# Machine-learning estimates for possibly hypothetical materials (not simulated directly)

Crystal & Symmetry & Theory & Resistivity ρ at 300 K [uOhm cm] \\
\hline
Au2ScSi2 & I4/mmm, #139 & ML-PBEsol & 22.0 \\
Cu3B2C6 & P6/mmm & ML-r²SCAN & 11.8 \\
La40In7Co8W & P4mm & ML-PBEsol & 216 \\
InGa6Ag6Bi2 & P-1 & ML-r²SCAN & 30.6 \\
GeMgNi & P4/nmm, #129 & ML-r²SCAN & 16.8 \\
YCu2Sc & Fm-3m & ML-r²SCAN & 23.5 \\
Al2Ga3Zr & P-3m1, #164 & ML-r²SCAN & 18.2 \\
NbFe4B2 & Cmmm & ML-r²SCAN & 21.3 \\
Ba5N5V & C2/m, #12 & ML-r²SCAN & 124 \\
CuFeHfSc & P4mm, #99 & ML-r²SCAN & 22.0 \\
BaGe6 & P-62c, #190 & ML-r²SCAN & 40.2 \\
V2In2N & R-3m & ML-r²SCAN & 37.6 \\
CdCu5P & P4/mmm, #123 & ML-r²SCAN & 9.0 \\
Yb10Ga3Ge3 & P-4n2 & ML-r²SCAN & 118 \\
Sr2InN & Cmcm & ML-r²SCAN & 123 \\
PtSiSr & P2_13, #198 & ML-PBEsol+SOC & 29.3 \\